{"compound": "monoclinic Na₂GaAlO₄", "space_group": "P2/m", "method": "ML-r²SCAN", "shear modulus [GPa]": 96}
{"compound": "Sc₂Si₂O₇ (111) (thortveitite type) covered by Ta (110)", "method": "ML-r2SCAN+rVV10 with HSE06 band edges", "electron barrier [eV]": 1.8}
{"compound": "orthorhombic Tm₂₁Sc₃Cr₇SnC₂₂", "space_group": "Cmcm", "method": "ML-r²SCAN", "formation energy [eV per atom]": -0.6}
{"compound": "hexagonal BaAgP (0001)/cubic ZnS (110) interface", "method": "ML-r2SCAN+rVV10 with HSE06 band edges", "valence offset (film less substrate) [eV]": 3.4}
{"compound": "hexagonal Ca", "space_group": "P6₃/mmc", "system": "Rh at infinite dilution", "method": "ML-r²SCAN", "heat of solution from its element [eV]": -0.3}
{"compound": "orthorhombic BaPdPtO₆", "space_group": "Cmc2₁", "method": "ML-HSE06", "static dielectric constant": 16}
{"compound": "monoclinic PbZrGeO₅", "space_group": "P2₁/m", "method": "ML-HSE06", "estimated band gap [eV]": 4.6}
{"compound": "trigonal CdSn₃As₂", "space_group": "P3m1", "method": "ML-r2SCAN+rVV10", "shear modulus [GPa]": 19}
{"compound": "Ti3Mn2Sn", "space_group": "P4/mmm", "method": "ML-r²SCAN", "estimated band gap [eV]": 0.0}
{"compound": "triclinic Bi₂As₂O₅S", "space_group": "P1̄", "method": "ML-HSE06", "estimated band gap [eV]": 2.7}
{"compound": "Ba2Ca3Ge5O15", "space_group": "Fmmm", "system": "(012) surface", "method": "ML-r2SCAN+U+rVV10", "ionization energy [eV]": 6.0}
{"compound": "Ta₀.₄₉La₀.₄₇Si₀.₀₄O₂.₀₁ glass", "method": "ML-r2SCAN+rVV10", "remark": "a learned potential made the glass", "Young's modulus [GPa]": 84}